Neural-network predictions

ML-r2SCAN+rVV10 run on (H3O)Nd(SeO4)2 in #14 (remark: 4f levels left out) finished: predicted gap slope with log volume = -0.53 eV
ML-r2SCAN meta-GGA run on Zr8Mn2Ni in C2/m finished: net magnetic moment = 0.001 μB/atom
ML-r2SCAN meta-GGA run on MgSnSiO5 in #15 finished: predicted least direct gap with spin-orbit coupling = 3.94 eV
ML-r2SCAN meta-GGA run on Hf2TiRu3 in P-3m1 finished: hydrostatic bulk modulus = 216 GPa
ML-r2SCAN+rVV10 shifted to the HSE06 gap run on Tl3OBr in P63/mmc finished: birefringence at long wavelengths = 0.163
ML-r2SCAN meta-GGA run on SrLaScO4 in #60 finished: birefringence = 0.039
ML-r2SCAN meta-GGA run on Pt3Cu2Pd4 in #12 finished: density = 14.7 g/cm³
ML-r2SCAN+rVV10 run on a-Ba0.32B0.26Si0.26Al0.16O1.47 (remark: a learned potential made the glass) finished: mean coordination of the cations = 4.95
ML-r2SCAN with spin–orbit coupling run on Tb4N2Te3 in #52 finished: conduction spin splitting = 0.0 meV
ML-r2SCAN+rVV10 shifted to the HSE06 gap run on KYCdCl6 in #163 finished: refractive index at 589 nm (along c) = 1.70
ML-r2SCAN meta-GGA run on LaFePtCd in #187 finished: plasmonic quality −ε1/ε2 at 633 nm = 0.27
ML-r2SCAN meta-GGA run on RuGa6 in #63 finished: permittivity at 633 nm (ε1) = 8.5